Estimated by a model fitted to DFT

crystal & symmetry & system & theory & remark & result \\
\hline
zincblende SiGe & No. 216 & pair made of substitutional P on the Ge site and K at an interstitial site, ordered alloy phase & surrogate DFT-HSE06 & - & pair binding energy (P$_\text{Ge}^{+}$ + K$_\text{i}^{+}$ + 2 e⁻ ⇌ (P$_\text{Ge}$-K$_\text{i}$)$^{0}$, isolated defects minus complex) 0.27 eV \\
Y2O3 & Ia-3 & N migration by the interstitial mechanism, bixbyite, charge -1 & ML-predicted DFT-r2SCAN & - & migration barrier 1.63 eV \\
β-Ga$_{2}$O$_{3}$ & - & W hopping between interstitial positions, charge state +4 & estimated DFT-r2SCAN & - & migration barrier 1.46 eV \\
θ-Al2O3 & C2/m & Mo on Al's site next to interstitial Be & ML-DFT-HSE06 & - & pair binding energy (Mo$_\text{Al}^{0}$ + Be$_\text{i}^{2+}$ ⇌ (Mo$_\text{Al}$-Be$_\text{i}$)$^{2+}$, isolated defects minus complex) 0.3 eV \\
bromellite (BeO) & - & pair made of substitutional F on the O site and substitutional Sb on the Be site & estimated DFT-HSE06 & shallow levels aren't counted & (2+/4+) defect level above the top of the valence band 2.15 eV \\
ferroelectric orthorhombic HfO$_{2}$ & - & pair made of substitutional P on the Hf site and Mn at an interstitial site & estimated DFT-HSE06 & - & pair binding energy (neutral pair from neutral constituents, isolated defects minus complex) 1.81 eV \\
4H-SiC & - & pair made of substitutional Ti on the C site and F at an interstitial site & ML-DFT-HSE06 & shallow levels aren't counted & (+/2+) defect level below the bottom of the conduction band 2.63 eV \\
diamond (C) & - & pair made of a native C interstitial and Na at an interstitial site & estimated DFT-HSE06 & - & pair binding energy (neutral pair from neutral constituents, isolated defects minus complex) 4.29 eV \\
Si & - & pair made of Au at a substitutional site and Cl at an interstitial site & ML-predicted DFT-HSE06 & - & pair binding energy (Fermi energy at the conduction band edge, isolated defects minus complex) 1.43 eV \\
tetragonal rutile SnO$_{2}$ & - & pair made of substitutional Fe on the Sn site and substitutional P on the Sn site & ML-estimated DFT-HSE06 & - & pair binding energy (Fe$_\text{Sn}^{0}$ + P$_\text{Sn}^{+}$ ⇌ (Fe$_\text{Sn}$-P$_\text{Sn}$)$^{+}$, isolated defects minus complex) 0.26 eV \\
wurtzite GaN & P63mc & As on Ga's site next to Si on Ga's site & ML-estimated DFT-HSE06 & - & pair binding energy (As$_\text{Ga}^{0}$ + Si$_\text{Ga}^{+}$ ⇌ (As$_\text{Ga}$-Si$_\text{Ga}$)$^{+}$, isolated defects minus complex) 0.24 eV \\
GaAs & - & pair made of substitutional F on the As site and substitutional In on the Ga site & ML-DFT-HSE06 & shallow levels aren't counted & (0/2+) defect level below the bottom of the conduction band 0.75 eV \\
GaP & F-43m & Re migration by the interstitial mechanism, zinc-blende, charge +1 & estimated DFT-HSE06 & - & migration barrier 1.27 eV \\
baddeleyite (ZrO$_{2}$) & - & pair made of substitutional Ca on the Zr site and vanadium at an interstitial site & ML-estimated DFT-HSE06 & - & pair binding energy (Ca$_\text{Zr}^{2-}$ + vanadium$_\text{i}^{2+}$ ⇌ (Ca$_\text{Zr}$-vanadium$_\text{i}$)$^{0}$, isolated defects minus complex) 1.28 eV \\
ceria (CeO$_{2}$) & - & pair made of substitutional Nb on the Ce site and substitutional Nb on the Ce site & estimated DFT-HSE06 & - & pair binding energy (Nb$_\text{Ce}^{+}$ + Nb$_\text{Ce}^{2+}$ ⇌ (Nb$_\text{Ce}$-Nb$_\text{Ce}$)$^{3+}$, isolated defects minus complex) 0.28 eV \\
bixbyite Sc$_{2}$O$_{3}$ & - & Pd hopping between interstitial positions, charge state 0 & ML-predicted DFT-r2SCAN & - & migration barrier 0.82 eV \\
AlN & - & pair made of substitutional Sr on the Al site and substitutional Sr on the Al site & ML-DFT-HSE06 & shallow levels aren't counted & (−/0) defect level above the top of the valence band 1.32 eV \\
2H-WSe$_{2}$ & No. 194 & pair made of substitutional Ni on the W site and substitutional Ti on the W site & ML-predicted DFT-HSE06 & - & pair binding energy (Ni$_\text{W}^{-}$ + Ti$_\text{W}^{2-}$ ⇌ (Ni$_\text{W}$-Ti$_\text{W}$)$^{3-}$, isolated defects minus complex) -0.8 eV \\
ZnSe & - & pair made of substitutional Li on the Zn site and Mn at an interstitial site & estimated DFT-HSE06 & - & pair binding energy (neutral pair from neutral constituents, isolated defects minus complex) 2.62 eV \\
Mo & Im-3m & Sr migration by the vacancy mechanism, bcc, on Mo's site, paired with a vacancy of Mo & ML-predicted DFT-r2SCAN & - & migration barrier 1.76 eV \\
Ge & - & pair made of Cd at a substitutional site and vanadium at an interstitial site & estimated DFT-HSE06 & shallow levels aren't counted & (0/+) defect level above the top of the valence band 0.06 eV \\
zircon-type HfSiO$_{4}$ & - & pair made of substitutional C on the Hf site and a Si-site vacancy & estimated DFT-HSE06 & shallow levels aren't counted & (2+/3+) defect level above the top of the valence band 0.07 eV \\
β-Si$_{3}$N$_{4}$ & - & pair made of substitutional Ga on the Si site and substitutional O on the N site & ML-DFT-HSE06 & - & pair binding energy (neutral pair from neutral constituents, isolated defects minus complex) 4.87 eV \\
h-BN & - & pair made of a B-on-N antisite and substitutional Lu on the B site & estimated DFT-HSE06 & - & pair binding energy (Fermi energy at the valence band edge, isolated defects minus complex) 3.55 eV \\